ML estimates.

We ran ML-DFT (r2SCAN) on Na3Th(PO4)(P2O7) (space group P-1) and found that its inverse volume compressibility is 56 GPa. We ran ML-DFT (r2SCAN) on ScHf2OCo8 (space group R3m) and found that its inverse volume compressibility is 181 GPa. When Sc4Ge2PS (space group P2/m) is calculated with ML-DFT (r2SCAN), the inverse volume compressibility is 87 GPa. We ran ML-DFT (r2SCAN) on Zn3MnO4 (space group P-43m) and found that its inverse volume compressibility is 142 GPa. When Mg6Be2Cu2Te8S (space group Amm2) is calculated with ML-DFT (r2SCAN), the inverse volume compressibility is 47 GPa. When Ba3SrCa4F16 (space group P21/c) is calculated with ML-DFT (r2SCAN), the inverse volume compressibility is 64 GPa. We ran ML-DFT (r2SCAN) on C16H28CoN2O8 (space group P-1) and found that its inverse volume compressibility is 16 GPa. When Hf2GeC MAX phase is calculated with ML-DFT (r2SCAN), the inverse volume compressibility is 165 GPa. When YBaZn2Ga2 (space group P-3m1) is calculated with ML-DFT (r2SCAN), the inverse volume compressibility is 51 GPa. We ran ML-r2SCAN+rVV10 on Ga3Te2 (space group R3) and found that its inverse volume compressibility is 33 GPa. We ran ML-DFT (r2SCAN) on KH (space group Fm-3m) and found that its inverse volume compressibility is 14 GPa. We ran ML-DFT (r2SCAN) on ZnTiNi2 (space group P4/mmm) and found that its inverse volume compressibility is 162 GPa. When AgNi5Se8 (space group F-43m) is calculated with ML-DFT (r2SCAN), the inverse volume compressibility is 87 GPa. We ran ML-DFT (r2SCAN) on BaSr2MgGe2O8 (space group P-3m1) and found that its inverse volume compressibility is 103 GPa. We ran ML-DFT (r2SCAN) on Pt3Mg2Zn (space group P-3m1) and found that its inverse volume compressibility is 151 GPa. We ran ML-DFT (r2SCAN) on Be2GeB2O7 (space group Imm2) and found that its inverse volume compressibility is 197 GPa. We ran ML-DFT (r2SCAN) on AcSiBO5 (space group P3121) and found that its inverse volume compressibility is 133 GPa. We ran ML-DFT (r2SCAN) on ZrBi (space group P63/mmc) and found that its inverse volume compressibility is 85 GPa. When La5Sr (space group Cmmm) is calculated with ML-DFT (r2SCAN), the inverse volume compressibility is 19 GPa. When Na4Y4Ta4Fe3CoO24 (space group P21) is calculated with ML-r2SCAN+U, the inverse volume compressibility is 162 GPa. We ran ML-DFT (r2SCAN) on TaW4Mo5 (space group P4/mmm) and found that its inverse volume compressibility is 289 GPa. We ran ML-DFT (r2SCAN) on CaMgNi2Al2 (space group P-3m1) and found that its inverse volume compressibility is 64 GPa. We ran ML-DFT (r2SCAN) on Mg4PtGa5 (space group P4/mmm) and found that its inverse volume compressibility is 68 GPa. We ran ML-DFT (r2SCAN) on Hf3Si (space group I4/mmm) and found that its inverse volume compressibility is 126 GPa.